Values estimated by a neural network for known or invented materials

ML-r2SCAN meta-GGA run on Li2RuAl (F-43m, cubic) finished: E_f = -0.20 eV/atom
ML-r²SCAN with HSE06 band edges run on RbSrAsO3 (P213, cubic), native As interstitial, in the growth environment that most promotes this defect (remark: further charges may be stable) finished: ΔH_f (E_F = E_VBM + E_g/2) = 3.51 eV
ML-r2SCAN meta-GGA run on SrPtAuGa2 (P4/nmm, tetragonal) finished: modulus of rigidity = 22.4 GPa
ML-r²SCAN+rVV10 run on (230)-oriented Na2FeSnSe4 surface (Pmn21, orthorhombic), from the bulk band edges finished: ionisation energy = 4.74 eV
ML-r²SCAN+rVV10 run on monolayer WSSe (S side down) on graphite finished: rigid work of separation = 0.33 J m-2
ML-r²SCAN+U run on TlNiCo3O8 (C2/m, monoclinic) finished: estimated bandgap energy = 0.79 eV
ML-r2SCAN meta-GGA run on Ba2CuMoO6 (Fm-3m, cubic) finished: modulus of rigidity = 64 GPa
ML-r²SCAN+rVV10 with HSE06 band edges run on cubic BaZrO3(100)/SiO2(101) [I-42d] stack finished: valence-band offset (film minus the substrate) = 2.35 eV
an ML model of the study of a defect (r²SCAN, against HSE06's band edges, with one trapped carrier's self-interaction removed) run on Ca4Nb2O9 (P-3c1, trigonal), H interstitial defect (remark: further charges may be stable) finished: defect formation energy E_f (E_F at midgap, most favorable chemical potentials) = 0.60 eV
ML-r2SCAN meta-GGA run on ZnSiAs2 (I-42d) finished: direction-averaged coefficient of linear thermal expansion (CLTE) at 300 K = 6.5 ppm/K
ML-r2SCAN meta-GGA run on (100)-oriented Mo2Bi3 surface (C2/m, monoclinic) finished: r²SCAN adsorption energy of O = 0.73 eV
ML-r²SCAN with HSE06 band edges run on CaSiO3 (C2/c, monoclinic), native O interstitial, in the growth environment that most promotes this defect (remark: further charges may be stable) finished: ΔH_f (E_F = E_VBM + E_g/2) = 1.89 eV
ML-r2SCAN meta-GGA run on HfZrFe6Ag2Pt10 (P-4m2, tetragonal) finished: room-temperature resistivity = 15.5 μΩ-cm
ML-r2SCAN meta-GGA run on IrO2 (P42/mmc, tetragonal), neutral O monovacancy, oxygen chemical potential at its upper limit finished: formation energy E_f = 3.79 eV
ML-r2SCAN meta-GGA run on HfSiTe2Mo9Ir3 (P-3m1) finished: plasma energy ħω_p = 3.04 eV
ML-r2SCAN meta-GGA run on Ti8Mn4BC8 (Cmcm, orthorhombic) finished: modulus of rigidity = 152 GPa